Surrogate-model predictions

{"compound": "monoclinic HfO2", "space_group": "P21/c", "system": "Fe on Hf's site next to interstitial F", "method": "surrogate HSE06", "remark": "shallow levels aren't counted", "position of the 0/-1 level above the VBM [eV]": 1.14}
{"compound": "wurtzite GaN", "system": "Sr_Ga-N_i pair", "method": "estimated HSE06", "remark": "shallow levels aren't counted", "transition level above valence band (-1/-2) [eV]": 3.17}
{"compound": "Si-I", "system": "Ge on Si's site next to interstitial Be", "method": "ML-predicted HSE06", "remark": "shallow levels aren't counted", "(+2/0) level measured from the valence band maximum [eV]": 0.49}
{"compound": "2H-MoS2", "system": "complex of a C_S substitution and substitutional yttrium on the molybdenum sublattice", "method": "estimated HSE06", "remark": "shallow levels aren't counted", "transition level for -1/-2 relative to the VBM [eV]": 0.91}